Output of a DFT surrogate for possibly hypothetical materials.

| Formula | Space group | Theory | Predicted energy gap [eV] |
|---|---|---|---|
| NiPdRhY | P4mm, #99 | ML-HSE | 0.00 |
| B$_2$IrO$_6$Sr | R$\bar{3}$, #148 | ML-HSE | 1.60 |
| CuPt$_2$Te$_6$ | C2/m, #12 | ML-HSE | 0.00 |
| F$_{10}$LiMg$_4$ | R$\bar{3}$m, #166 | ML-HSE | 0.07 |
| CaV4S8 | F-43m | ML-GW (G0W0@HSE06) | 1.12 |
| C$_2$EuLa$_3$S$_{14}$V$_2$ | P$\bar{1}$, #2 | ML-HSE | 1.08 |
| Al2BiSb2P | I4 | ML-HSE | 1.05 |
| Ca2Mg3Sn3F16 | C2 | ML-HSE | 4.98 |
| AsLaOSe$_2$ | P2$_1$2$_1$2, #18 | ML-HSE | 1.31 |
| In$_3$S$_3$Te | R$\bar{3}$, #148 | ML-HSE | 0.00 |
| C$_{13}$H$_{21}$NO$_4$S | C2, #5 | ML-HSE | 5.85 |
| CrO$_5$Sr$_2$ | Pna2$_1$, #33 | ML-HSE | 2.72 |